Surrogate-model predictions

- wurtzite GaN, F interstitial in the first coordination shell of the C-on-N substitution: surrogate HSE06 (remark: shallow levels aren't counted) 0/-1 level, VBM-referenced 1.82 eV
- wurtzite AlN, As substituting for Al directly beside an interstitial Li atom: surrogate HSE06 (remark: shallow levels aren't counted) transition level above valence band (+1/-1) 4.19 eV
- cubic BN, vacant N site paired with interstitial Cl: ML-HSE06 binding energy (positive if they attract) (between neutral defects) 5.13 eV
- baddeleyite (ZrO2), Cu interstitial beside an O vacancy: ML-HSE06 binding energy (attraction positive) for v_O(0) + Cu_i(-1) → v_O–Cu_i(-1) 1.34 eV
- polar orthorhombic HfO2, Lu on Hf's site next to a vacancy of O: ML-estimated HSE06 (remark: shallow levels aren't counted) E(-1/-3) − E_VBM 5.5 eV
- rhombohedral LaAlO3, Fe-on-Al substitution and substitutional Sr on the La site side by side: ML-HSE06 (remark: shallow levels aren't counted) -1/-2 level relative to the VBM 3.68 eV
- tetragonal rutile SnO2, Cd_Sn substitution next to S substituting for O: estimated HSE06 (remark: shallow levels aren't counted) thermodynamic +5/+4 level above the valence band 0.45 eV
- wurtzite ZnO, one C atom in place of a host O atom adjacent to one Ni atom in an interstitial position: ML-HSE06 binding energy associated with C_O(0) + Ni_i(+1) → C_O–Ni_i(+1) 1.07 eV
- anatase (TiO2), Li_i interstitial beside a Li_i interstitial: surrogate HSE06 equilibrium binding energy at mid-gap -0.03 eV
- bixbyite In2O3, first-neighbour pair formed by Ca on the In sublattice and one Li atom in place of a host In atom: estimated HSE06 stabilization energy of the pair in Ca_In(-1) + Li_In(0) → Ca_In–Li_In(-1) 0.73 eV
- 4H-SiC, first-neighbour pair formed by P on the Si sublattice and one Be atom in an interstitial position: ML-estimated HSE06 fixed-charge binding energy for P_Si(+1) + Be_i(+2) → P_Si–Be_i(+3) -1.1 eV
- α-Al2O3, complex of Be on the Al sublattice and F at a site normally held by O at nearest-neighbour separation: ML-predicted HSE06 binding energy in the neutral charge state 7.89 eV
- InGaZnO4 in P2/m, Re on Zn's site next to a vacancy of Zn, an ordered alloy: ML-estimated HSE06 (remark: shallow levels aren't counted) location of ε(+3/+2) above the valence band edge 0.15 eV
- diamond, Zn at a C site next to a Cu atom at an interstitial site: ML-predicted HSE06 (remark: shallow levels aren't counted) +1/0 level relative to the VBM 0.9 eV
- diamond cubic Si in Fd-3m, Mn atom at an interstitial site next to a Mn_i interstitial: surrogate HSE06 association energy for Mn_i(+1) + Mn_i(+1) → Mn_i–Mn_i(+2) 0.77 eV
- zinc-blende CdTe, Sn in interstitial configuration, q = +2: surrogate HSE06 energy barrier for diffusion (excluding formation) 0.96 eV
- α-quartz SiO2, Be substituting for Si next to substitutional Ga on the Si site: ML-HSE06 (remark: shallow levels aren't counted) -1/-2 level relative to the VBM 3.21 eV
- bixbyite Y2O3, nearest-neighbor pair of Zr in place of one Y atom and In substituting for Y: ML-predicted HSE06 (remark: shallow levels aren't counted) +1/-1 charge-state transition energy above the VBM 4.98 eV
- LiTaO3 in R3c, In migration by the interstitial mechanism, rhombohedral, charge +3: estimated r2SCAN migration barrier 2.11 eV
- monoclinic Ga2O3, single Ga interstitial adjacent to the Sn-on-Ga substitution: ML-HSE06 (remark: shallow levels aren't counted) +4/+2 level, VBM-referenced 3.1 eV
- wurtzite BeO, Zr_Be substitutional defect with Cl on the O sublattice as its nearest neighbour: surrogate HSE06 (remark: shallow levels aren't counted) transition level above valence band (+1/-1) 7.53 eV
- germanium, 1NN complex of P on the Ge sublattice with an extra Cr atom between lattice sites: ML-HSE06 binding energy for all-neutral constituents 0.27 eV
- litharge-type SnO, Br on the O sublattice next to Cd at a site normally held by Sn: ML-predicted HSE06 binding energy for E_F pinned at mid-gap 0.45 eV
- CuAu-I ordered InGaAs2 in P-4m2, nearest-neighbor pair of a H interstitial and Sb at an In site, an ordered alloy: ML-HSE06 pair binding energy at total charge +3 -0.69 eV
- CaF2 in Fm-3m, W_Ca-Y_Ca complex: ML-estimated HSE06 binding energy (positive if they attract) (W_Ca(+1) + Y_Ca(+1) → W_Ca–Y_Ca(+2)) -0.21 eV
- β-Si3N4, C at a site normally held by Si and the Lu-on-Si substitution on neighbouring sites: ML-predicted HSE06 binding energy for C_Si(+1) + Lu_Si(0) → C_Si–Lu_Si(+1) 1.56 eV
- zinc-blende GaAs in F-43m, nearest-neighbour configuration of a single K interstitial and substitutional Sr on the Ga site: ML-estimated HSE06 complex binding energy for total charge 0 0.48 eV